Crystal & Theory & Remark & W$_{sep}$ [J m⁻²] \\
\hline
Cu(001) in contact with Ga$_{2}$O$_{3}$(11−20) (corundum structure) & ML-r2SCAN+rVV10 & this method failed a lab check & 1.41 \\
Ca(111) in contact with LaGaO$_{3}$(100) (orthorhombic perovskite structure) & ML-r2SCAN+rVV10 & this method failed a lab check & 2.03 \\
Os(0001) in contact with NaF(110) (rock salt structure) & ML-r2SCAN+rVV10 & this method failed a lab check & 0.60 \\
Na(110) on CuAlO2(01−12) (delafossite structure) & ML-r2SCAN+rVV10 & this method failed a lab check & 0.70 \\
Zr(0001) on IrO2(100) (rutile structure) & ML-r2SCAN+rVV10 & this method failed a lab check & 6.26 \\
Al(001) on PbF2(111) (fluorite structure) & ML-r2SCAN+rVV10 & this method failed a lab check & 0.71 \\
CuPd(110) on Nb2C(0001) (anti-CdI2 structure) & ML-r2SCAN+rVV10 & this method failed a lab check & 4.69 \\
Ca(111) in contact with B-terminated AlB$_{2}$(0001) (aluminium diboride structure) & ML-r2SCAN+rVV10 & this method failed a lab check & 3.08 \\
Ca(111) in contact with ZrSi$_{2}$(001) (C49 structure) & ML-r2SCAN+rVV10 & this method failed a lab check & 2.01 \\
Au(001) in contact with TiC(110) (rock salt structure) & ML-r2SCAN+rVV10 & this method failed a lab check & 2.89 \\
Tl(0001) in contact with WO$_{2}$(100) (tugarinovite structure) & ML-r2SCAN+rVV10 & this method failed a lab check & 0.85 \\
Os(0001) in contact with MoSi$_{2}$(001) (molybdenum disilicide structure) & ML-r2SCAN+rVV10 & this method failed a lab check & 4.83 \\
Mg(0001) in contact with Mo$_{2}$C(110) (ζ-Fe2N structure) & ML-r2SCAN+rVV10 & this method failed a lab check & 2.74 \\
Au(111) in contact with YPO$_{4}$(100) (zircon structure) & ML-r2SCAN+rVV10 & this method failed a lab check & 0.59 \\
Os(0001) in contact with ScPO$_{4}$(100) (zircon structure) & ML-r2SCAN+rVV10 & this method failed a lab check & 0.86 \\
CuPd(110) in contact with TaN-terminated Ta$_{2}$N(10−11) (ε-Fe2N structure) & ML-r2SCAN+rVV10 & this method failed a lab check & 3.03 \\
Ag(111) on VN(001) (rock salt structure) & ML-r2SCAN+rVV10 & this method failed a lab check & 1.34 \\
Ru(0001) on TeO2(101) (paratellurite structure) & ML-r2SCAN+rVV10 & this method failed a lab check & 1.49 \\
Ni(001) in contact with WC-terminated W$_{2}$C(110) (ζ-Fe2N structure) & ML-r2SCAN+rVV10 & this method failed a lab check & 4.61 \\
Zn(0001) in contact with AlF$_{3}$(11−20) (rhombohedral trifluoride structure) & ML-r2SCAN+rVV10 & this method failed a lab check & 0.22 \\
TiN(001) in contact with NbC(110) (rock salt structure) & ML-r2SCAN+rVV10 & this method failed a lab check & 2.70 \\
Mg(0001) on SiO2(001) (α-cristobalite structure) & ML-r2SCAN+rVV10 & this method failed a lab check & 1.74 \\
Ga(010) in contact with La$_{2}$O$_{3}$(0001) (A-type sesquioxide structure) & ML-r2SCAN+rVV10 & this method failed a lab check & 0.87 \\
Ir(111) on TaC(110) (rock salt structure) & ML-r2SCAN+rVV10 & this method failed a lab check & 5.12 \\